README: all listed values are machine-learned estimates of what the stated method would give and should not be cited as calculations or measurements. Some random noise has been added.

The ML-predicted r²SCAN+rVV10 data give the relaxed work of separation for the Pb(001)/TaSi2(11-21) stack with Mg at 9.6 atoms per nm² between the layers (remark: this method has passed no lab check, and failed one on pairs that react) as 1.3 J m⁻².
Our ML-predicted r²SCAN+rVV10 estimate of the film-substrate work of separation (including relaxation, with the impurity remaining on the surface where it is more stable) for an overlayer of Co(0001) on Ta2O5(100) with 8.7 atoms/nm² of O at the buried interface (remark: this method failed a lab check: a work of adhesion's change between two substrates) is about 0.5 J m⁻².
For the relaxed work of adhesion for Sb(0001)/Sr-terminated SrMoO3(001) with 9.6 B atoms per square nanometre between film and substrate (remark: this method has passed no lab check, and failed one on pairs that react), the ML-predicted r²SCAN+rVV10 value is 0.8 J m⁻².
ML-predicted r²SCAN+rVV10 relaxed work of separation (cost per unit area of detaching the film, with the impurity on the more favourable face) for the TiN(001)-on-MgO(110) interface carrying an amount of Cl equivalent to 0.12 ML (remark: this method failed a lab check: a work of adhesion's change between two substrates): about 0.70 J m⁻².
Note that the ML-predicted DFT-r2SCAN relaxed interfacial work of separation for the Ta(110)/TiAl-terminated Ti3AlN(001) interface after the addition of 5.9e14 atoms/cm² of F (remark: not checked against measurements) is 1.65 J m⁻².
Note that the ML-predicted DFT-r2SCAN work of adhesion (energy per area to part the interface into relaxed surfaces, leaving the impurity where the energy is lower) for a layer of Ta(110) on a substrate of Al-terminated Ti2AlN(0001) with an amount of O equivalent to 0.20 ML sandwiched between them (remark: not checked against measurements) is 2.81 J m⁻².
In ML-predicted r²SCAN+rVV10, the interfacial work of separation (both surfaces relaxed, impurity retained by the one that binds it more strongly) associated with Pd(001) deposited over 7.0e14 atoms/cm² of P on SnO2(110) (remark: this method failed a lab check: a work of adhesion's change between two substrates) is 1.58 J m⁻².
